All values below are estimates from a machine-learned model of what the named method would give, not calculations or measurements. Some random noise has been added.

The ML-predicted r²SCAN+rVV10 number for the interfacial work of separation (both surfaces relaxed, impurity retained by the one that binds it more strongly) of a layer of Sb(0001) on a substrate of YB$_6$(111) with P impurities at 1.2e15 cm⁻² sandwiched between them (remark: this method has passed no lab check, and failed one on pairs that react) is 0.5 J m-2.
Applied to the Sb(0001)/RuB$_2$(110) stack with Cl at 8.3 atoms per nm² between the layers (remark: not checked against measurements), ML-predicted r²SCAN gives the impurity-modified work of separation as about 0.07 J m-2.
Method: ML-predicted r²SCAN+rVV10; property: interfacial work of separation (both surfaces relaxed, impurity retained by the one that binds it more strongly); structure: In(101) on Ta-terminated Ta$_2$N(0001) with H at a dose of 3.3e14 cm^-2 where the two meet (remark: this method has passed no lab check, and failed one on pairs that react); value: 2.6 J m-2.
The entry for Bi(0001) on CoSi$_2$(110) with S at a coverage of 1.00 ML trapped beneath the film (remark: not checked against measurements) records the ML-predicted r²SCAN relaxed film-substrate work of separation as 0.1 J m-2.
Turning to Ga(010) on CoSi(001) with 1.50 ML of Cr where the two meet (remark: not checked against measurements), the ML-predicted r²SCAN interfacial work of separation (both surfaces relaxed, impurity retained by the one that binds it more strongly) amounts to 3.3 J m-2.
With ML-predicted r²SCAN, the relaxed work of adhesion for the W(110)/MgO(001) interface with 13.6 atoms/nm² of B (remark: not checked against measurements) is 0.5 J m-2.
The ML-predicted r²SCAN work of separation (relaxed, with the impurity staying on whichever surface gives the lower energy) for Au(111) bonded to V-terminated SrVO$_3$(001) with 3/4 ML of S in between (remark: not checked against measurements) is 0.4 J m-2.
System: the Nb(110)-on-NbB(111) interface carrying 12.1 atoms of Cr per square nanometre (remark: not checked against measurements); functional: ML-predicted r²SCAN; film-substrate work of separation (including relaxation, with the impurity remaining on the surface where it is more stable): 4.3 J m-2.
What does ML-predicted r²SCAN give for the separation energy per unit area (after relaxation, impurity kept on the side that minimizes the energy) of an overlayer of Fe(110) on Ni$_2$B(101) with an amount of F equivalent to 1/2 ML at the buried interface (remark: not checked against measurements)? 0.9 J m-2.
ML-predicted r²SCAN work of separation after relaxation for Pd(001) on RuO$_2$(101) with C at 12.3 atoms per nm² between them (remark: not checked against measurements): 1.7 J m-2.
The value we adopt for the ML-predicted r²SCAN relaxed work of separation of the Ag(001)/SrO(001) junction incorporating C at a dose of 9.1e14 cm^-2 (remark: not checked against measurements) is 0.0 J m-2.
Within ML-predicted r²SCAN+rVV10, the relaxed work of separation for the Ag(111)/LaGaO$_3$(010) interface after the addition of B at an areal density of 6.6 nm^-2 (remark: this method failed a lab check: a work of adhesion's change between two substrates) comes to 1.06 J m-2.
The ML-predicted r²SCAN functional places the relaxed work of separation (impurity left on the energetically preferred surface) for the Ta(110)/tetragonal zirconia-structured HfO$_2$(001) boundary decorated with H impurities at 1.0e15 cm⁻² (remark: not checked against measurements) at 0.95 J m-2.
Result for an overlayer of W(110) on LaPO$_4$(010) with an amount of O equivalent to 0.83 ML at the buried interface (remark: not checked against measurements), ML-predicted r²SCAN level, relaxed separation work (lower of the values for leaving the impurity on the film or on the substrate): about 0.6 J m-2.
